Estimates for ideal, clean interfaces

Within ML-predicted r2SCAN+rVV10, Cmcm FeAl6(001) on Fm-3m HfN(100) is found to have an ideal work of separation (W_sep) of 1.88 J/m^2.
Fd-3m YRh2(111) on R-3m Bi2Te3(0001) was studied in ML-predicted r2SCAN+rVV10 (remark: this method failed a lab check: work of separation), where its ideal work of separation (W_sep) equals 1.99 J/m^2.
the orthorhombic TiGe2(010)/cubic Ni3Ge(110) interface was studied in ML-predicted r2SCAN+rVV10, where its ideal work of separation (W_sep) equals 3.75 J/m^2.
Within ML-predicted r2SCAN+rVV10, the β′-NbRu(101)/hexagonal TiB2(0001) interface is found to have an ideal work of separation (W_sep) of 5.85 J/m^2.
Within ML-predicted r2SCAN+rVV10, Pm-3m KMgH3(110) on P-43m Cu3NbSe4(110) is found to have an ideal work of separation (W_sep) of 0.96 J/m^2.
the trigonal Ge2As2Te5(0001)/tetragonal Ba2ZrO4(001) interface was studied in ML-predicted r2SCAN+rVV10, where its ideal work of separation (W_sep) equals 0.36 J/m^2.
the trigonal MgBe2N2(0001)/tetragonal Bi2O2Se(103) interface was studied in ML-predicted r2SCAN+rVV10, where its ideal work of separation (W_sep) equals 0.78 J/m^2.
Within ML-predicted r2SCAN+rVV10, Imma BaAg2(112) on Pm-3m NdZn(110) is found to have an ideal work of separation (W_sep) of 1.54 J/m^2.
Within ML-predicted r2SCAN+rVV10, the cubic Ge(100)/tetragonal ZnSnP2(100) interface is found to have an ideal work of separation (W_sep) of 1.4 J/m^2.
Pm-3m BaSnO3(100) on P-4m2 InGaSb2(001) [zincblende (100)] was studied in ML-predicted r2SCAN+rVV10, where its ideal work of separation (W_sep) equals 1.2 J/m^2.
the cubic AcH2(111)/D022 NbGa3(101) interface was studied in ML-predicted r2SCAN+rVV10, where its ideal work of separation (W_sep) equals 2.03 J/m^2.
the orthorhombic BaAg2(121)/orthorhombic Rb2PtS2(011) interface was studied in ML-predicted r2SCAN+rVV10 (remark: this method failed a lab check: work of separation), where its ideal work of separation (W_sep) equals 0.5 J/m^2.